Estimated by a model fitted to DFT

1. m-HfO2, defect pair of a H interstitial and Zr replacing Hf: surrogate hybrid DFT (HSE06) (remark: shallow levels aren't counted) transition level above valence band (+1/-1) 4 eV
2. alpha-Al2O3 in R-3c, Ni on Al's site next to Sn on Al's site: surrogate hybrid DFT (HSE06) (remark: shallow levels aren't counted) transition level above valence band (-3/-4) 7.9 eV
3. 4H-SiC in P63mc, Cl on Si's site next to Sc on C's site: ML-predicted hybrid DFT (HSE06) (remark: shallow levels aren't counted) transition level above valence band (-1/-2) 2.89 eV
4. 2H-MoS2 in P63/mmc, interstitial Cl next to interstitial Cu: ML-estimated hybrid DFT (HSE06) (remark: shallow levels aren't counted) transition level above valence band (+2/+1) 0.41 eV
5. m-ZrO2, defect pair of Se replacing O and Ba replacing Zr: estimated hybrid DFT (HSE06) (remark: shallow levels aren't counted) transition level above valence band (0/-2) 2.28 eV
6. zircon-type HfSiO4, defect pair of Sc replacing Si and Al replacing Si: surrogate hybrid DFT (HSE06) (remark: shallow levels aren't counted) transition level above valence band (+2/+1) 0.12 eV
7. rutile GeO2, defect pair of a Ge vacancy and Nb replacing Ge: estimated hybrid DFT (HSE06) (remark: shallow levels aren't counted) transition level above valence band (0/-2) 1.43 eV
8. wurtzite AlN in P63mc, interstitial Be next to interstitial C: ML-hybrid DFT (HSE06) (remark: shallow levels aren't counted) transition level above valence band (+1/0) 2.31 eV
9. monoclinic Ga2O3, defect pair of N replacing O and C replacing Ga: ML-predicted hybrid DFT (HSE06) (remark: shallow levels aren't counted) transition level above valence band (+1/0) 1.86 eV
10. cubic diamond (C), defect pair of a N interstitial and Nb on a lattice site: surrogate hybrid DFT (HSE06) (remark: shallow levels aren't counted) transition level above valence band (+1/0) 1.45 eV
11. wurtzite ZnO in P63mc, C on O's site next to interstitial F: ML-hybrid DFT (HSE06) (remark: shallow levels aren't counted) transition level above valence band (+3/+2) 1.06 eV
12. zinc-blende InP in F-43m, defect pair of Se replacing P and Ge replacing In: ML-hybrid DFT (HSE06) (remark: shallow levels aren't counted) transition level above valence band (+2/0) 1.28 eV